Estimates, from a fitted model

# ML-estimated formation enthalpy [eV/atom]; ML-estimated volume per atom [Å³]; ML-estimated room-temperature thermal conductivity [W m⁻¹ K⁻¹]; ML-estimated Debye temperature [K]; ML-estimated highest zone-centre phonon frequency [cm^-1]
NiCl0.2Br1.8 is -0.75 24 2.20 171 300
BiS0.51Se0.49I is -0.38 31 0.58 131 265
Cs2MgSe3Br3Cl6 is -1.20 31 0.458 134 367
BF is -1.80 14.4 5.1 212 1447
CdK2Si5O12 is -2.86 14.2 1.98 454 1163
K4ZnCl6 is -2.09 28 1.00 210 274
Mn3S4 is -0.85 18.6 2.29 318 353
VCo2Sb is -0.22 13.5 14.0 337 250
Rb2NaNdCl6 is -2.43 31 0.81 192 267
silver hydride is 0.19 11.3 3.47 233 1050
Se3O is -0.25 24 1.62 165 585
Pb2Mn3Na3Cl13 is -1.61 25 0.67 193 255
Zn3SrF8 is -3.04 13.1 1.90 341 506
Ti2ON2 is -2.05 11.1 7.7 628 771
Ho2GeCO7 is -2.86 11.7 1.99 445 1426
C2P2Se is 0.60 23 4.77 159 1783
Rh2SO6 is -1.15 11.2 7.8 407 1094
Rb2Ti3Ga2O3 is -1.70 16.9 2.64 332 516
In2Eu3P3O15 is -2.91 12.3 4.48 426 1034
CoMoAs2 is -0.32 14.9 13.1 384 321
SiY2 [I4/mcm] is -0.71 25 4.16 339 278
Br5Pd is -0.22 30 1.33 121 303
Ca3Cu3Sc4O12 is -2.92 11.6 4.19 526 679
SrHFO [P6_3mc] is -2.81 13.7 3.50 319 2881